About these data: all values are estimated by a machine-learned model of the named method and are neither calculated nor measured. Some random noise has been added.

Within the ML-predicted r2SCAN+rVV10 approximation, the relaxed adhesion energy (work per area to split the interface, minimized over which surface keeps the impurity) for Al(001)/C54-type TiSi2(111) with a sheet density of 2.2e14 S atoms per cm² between film and substrate (remark: this method has passed no lab check, and failed one on pairs that react) takes the value 1.4 J/m².
Turning to the AgMg(110)/N-ended ε-Fe2N-type Ta2N(11-21) interface after the addition of a sheet density of 8.8e14 H atoms per cm² (remark: this method has passed no lab check, and failed one on pairs that react), the ML-predicted r2SCAN+rVV10 relaxed film-substrate work of separation amounts to 1.3 J/m².
ML-predicted r2SCAN puts the work of separation (relaxed separated slabs minus the joined interface, per unit area, with the impurity on its preferred side) for Au(001) in contact with W2C(101) (ζ-Fe2N structure) across an interface containing C at a coverage of 1.00 ML (remark: not checked against measurements) at 1.0 J/m².
ML-predicted r2SCAN+rVV10 puts the interfacial work of separation (both surfaces relaxed, impurity retained by the one that binds it more strongly) for the interface between Cu(111) and tugarinovite-type MoO2(-101) containing 2.5 B atoms per square nanometre (remark: this method has passed no lab check, and failed one on pairs that react) at 1.9 J/m².
In the ML-predicted r2SCAN+rVV10 description of Os(0001)/rutile-type TiO2(100) with 10.3 atoms/nm² of B between film and substrate (remark: this method failed a lab check: a work of adhesion's change between two substrates), the interfacial work of separation is 2.27 J/m2.
We report the ML-predicted r2SCAN+rVV10 separation energy per unit area (after relaxation, impurity kept on the side that minimizes the energy) for Li(110)/Nb-ended NbB2(0001) (aluminium diboride structure) with H at a dose of 3.6e14 cm^-2 between film and substrate (remark: this method has passed no lab check, and failed one on pairs that react) as 2.1 J/m2.
In the ML-predicted r2SCAN description of Ag(001)/Nb2O5(111) (B-type pentoxide structure) with a sheet density of 5.0e14 S atoms per cm² between film and substrate (remark: not checked against measurements), the relaxed work of separation (impurity left on the energetically preferred surface) is about 0.1 J/m2.
Checked the ML-predicted r2SCAN+rVV10 impurity-modified work of separation for TiN(001) deposited over O at 6.3 atoms per nm² on α-cristobalite-type SiO2(001) (remark: this method failed a lab check: a work of adhesion's change between two substrates) and got 2.04 J/m².
